Estimates for ideal, clean interfaces

When R-3c NdAlO3(11-20) on P21/c Sr2B2O5(001) is calculated with ML-estimated r²SCAN+rVV10, the work per unit area to separate the interface into two free surfaces is 1.39 J/m^2.
We ran ML-estimated r²SCAN+rVV10 on a film of Na (111) on Sc2C (0001) and found that its work per unit area to separate the interface into two free surfaces is 1.08 J/m^2.
When a film of LaNi2 (111) on cubic C (110) is calculated with ML-estimated r²SCAN+rVV10 (remark: this method failed a lab check: work of separation), the work per unit area to separate the interface into two free surfaces is 3.48 J/m^2.
We ran ML-estimated r²SCAN+rVV10 on a film of PmPo (100) on NaH (100) (remark: this method failed a lab check: work of separation) and found that its work per unit area to separate the interface into two free surfaces is 0.55 J/m^2.
When Cmcm HfSi2(010) on I41/a BaWO4(112) is calculated with ML-estimated r²SCAN+rVV10 (remark: this method failed a lab check: work of separation), the work per unit area to separate the interface into two free surfaces is 0.97 J/m^2.
We ran ML-estimated r²SCAN+rVV10 on the NiAl (110)/W2C (111) interface (remark: this method has passed no lab check, and failed one on pairs that react) and found that its reversible work per unit area to separate the interface into two free surfaces is 3.09 J/m^2.
When a film of YRh2 (111) on TaN (10-10) (P-62m) is calculated with ML-estimated r²SCAN+rVV10, the work per unit area to separate the interface into two free surfaces is 4.24 J/m^2.
When a film of AgI (110) on Sm2O2Te (102) is calculated with ML-estimated r²SCAN+rVV10, the work per unit area to separate the interface into two free surfaces is 0.47 J/m^2.
We ran ML-estimated r²SCAN+rVV10 on a film of Cu2ZnGeS4 (110) on Gd3NbO7 (100) and found that its work per unit area to separate the interface into two free surfaces is 1.37 J/m^2.
We ran ML-estimated r²SCAN+rVV10 on a film of RuO2 (101) on NbFeSb (110) (remark: this method failed a lab check: work of separation) and found that its work per unit area to separate the interface into two free surfaces is 2.95 J/m^2.
We ran ML-estimated r²SCAN+rVV10 on a film of TaB2 (0001) on Ir (100) and found that its work per unit area to separate the interface into two free surfaces is 7.28 J/m^2.
We ran ML-estimated r²SCAN+rVV10 on a film of PaAs2 (001) on Pd3Te2 (110) and found that its work per unit area to separate the interface into two free surfaces is 1.41 J/m^2.